Estimated by a model fitted to DFT

According to ML-estimated HSE06, interstitial Li next to interstitial Mn in diamond cubic Si (space group Fd-3m) has a binding energy (positive if they attract) (Li_i(+1) + Mn_i(0) + e⁻ → Li_i–Mn_i(0)) of 0.49 eV. At the ML-predicted HSE06 level, a pair made of a substitutional Hf impurity at the Cd site and an O interstitial in CdTe shows a binding energy (positive if they attract) (Hf_Cd(0) + O_i(0) → Hf_Cd–O_i(0)) of 0.37 eV. At the estimated HSE06 level, a pair made of a substitutional P impurity at the Si site and a C interstitial in alpha-quartz SiO2 shows a binding energy (positive if they attract) (Fermi level at mid-gap) of 0.7 eV. At the estimated HSE06 level, B on Zn's site next to interstitial Na in InGaZnO4 (space group P2/m) (an ordered alloy) shows a binding energy (positive if they attract) (Fermi level at the valence band's top) of -0.03 eV. At the surrogate HSE06 level, a pair made of a substitutional Sr impurity at the Zr site and a Co interstitial in monoclinic ZrO2 (space group P2_1/c) shows a binding energy (positive if they attract) (between neutral defects) of 5.24 eV. At the ML-HSE06 level, a pair made of a substitutional N impurity at the Te site and a substitutional Si impurity at the Zn site in ZnTe shows a binding energy (positive if they attract) (Fermi level at the valence band's top) of 1.1 eV. At the ML-estimated HSE06 level, a pair made of a substitutional Hf impurity at the Sc site and a Li interstitial in cubic Sc2O3 (space group Ia-3) shows a binding energy (positive if they attract) (between neutral defects) of 0.86 eV. At the ML-predicted HSE06 level, a pair made of a substitutional K impurity at the Ga site and a substitutional Sr impurity at the Ga site in GaAs shows a binding energy (positive if they attract) (K_Ga(-1) + Sr_Ga(-1) → K_Ga–Sr_Ga(-2)) of 0.07 eV. According to ML-estimated HSE06, a pair made of a substitutional As impurity at the F site and a F monovacancy in CaF2 (space group Fm-3m) has a binding energy (positive if they attract) (As_F(-2) + v_F(0) → As_F–v_F(-2)) of 0.96 eV. At the ML-predicted HSE06 level, a pair made of a substitutional Se impurity at the P site and a Cl interstitial in InP shows a binding energy (positive if they attract) (between neutral defects) of 1.04 eV. According to ML-estimated HSE06, a pair made of a Co interstitial and a Co interstitial in diamond (C) has a binding energy (positive if they attract) (between neutral defects) of 1.72 eV. At the ML-predicted HSE06 level, interstitial K next to interstitial Li in ceria (CeO2) (space group Fm-3m) shows a binding energy (positive if they attract) (K_i(+1) + Li_i(+1) → K_i–Li_i(+2)) of 0.08 eV. According to estimated HSE06, Al on Hf's site next to Si on O's site in HfO2 (space group Pca21) has a binding energy (positive if they attract) (between neutral defects) of 3.59 eV. At the estimated HSE06 level, a pair made of a substitutional Be impurity at the W site and a substitutional Ta impurity at the W site in 2H-WSe2 shows a binding energy (positive if they attract) (Fermi level at mid-gap) of -0.22 eV. At the estimated HSE06 level, Mo on In's site next to a vacancy of In in CuAu-I ordered InGaAs2 (space group P-4m2) (an ordered alloy) shows a binding energy (positive if they attract) (Mo_In(+1) + v_In(-1) → Mo_In–v_In(0)) of 0.37 eV. At the ML-estimated HSE06 level, a pair made of a substitutional Se impurity at the O site and interstitial O in bixbyite In2O3 (space group Ia-3) shows a binding energy (positive if they attract) (Se_O(+2) + O_i(0) → Se_O–O_i(+2)) of 1.59 eV. At the ML-predicted HSE06 level, a pair made of a substitutional Sn impurity at the Zr site and a substitutional Zn impurity at the Si site in ZrSiO4 (space group I4_1/amd) shows a binding energy (positive if they attract) (Sn_Zr(0) + Zn_Si(+1) → Sn_Zr–Zn_Si(+1)) of 0.33 eV. At the ML-HSE06 level, a pair made of a substitutional Sb impurity at the Ga site and a Ga monovacancy in GaP shows a binding energy (positive if they attract) (Sb_Ga(+2) + v_Ga(-3) → Sb_Ga–v_Ga(-1)) of 2.11 eV. At the ML-estimated HSE06 level, S on O's site next to Ti on O's site in tetragonal SrTiO3 (space group I4/mcm) shows a binding energy (positive if they attract) (Fermi level at the host's own trapped hole's level) of -3.25 eV. At the ML-predicted HSE06 level, a pair made of a substitutional Lu impurity at the Hf site and a substitutional Mg impurity at the Zr site in ordered Hf0.5Zr0.5O2 (space group Pc) (ordered alloy) shows a binding energy (positive if they attract) (Lu_Hf(-1) + Mg_Zr(+1) → Lu_Hf–Mg_Zr(0)) of 0.89 eV. According to surrogate HSE06, a pair made of a substitutional Ca impurity at the Ga site and an O monovacancy in monoclinic Ga2O3 has a binding energy (positive if they attract) (Ca_Ga(-1) + v_O(+2) → Ca_Ga–v_O(+1)) of 1.34 eV. According to ML-estimated HSE06, a pair made of a substitutional Cu impurity at the La site and a substitutional Hf impurity at the La site in hexagonal La2O3 (space group P-3m1) has a binding energy (positive if they attract) (Cu_La(-2) + Hf_La(+1) → Cu_La–Hf_La(-1)) of 0.59 eV. According to ML-estimated HSE06, a pair made of a substitutional Nb impurity at the W site and a substitutional Re impurity at the W site in 2H-WS2 (space group P6_3/mmc) has a binding energy (positive if they attract) (Nb_W(-1) + Re_W(+1) → Nb_W–Re_W(0)) of 0.43 eV. According to surrogate HSE06, a pair made of an O monovacancy and a Be interstitial in α-SnO (space group P4/nmm) has a binding energy (positive if they attract) (v_O(0) + Be_i(+2) → v_O–Be_i(+2)) of 0.96 eV.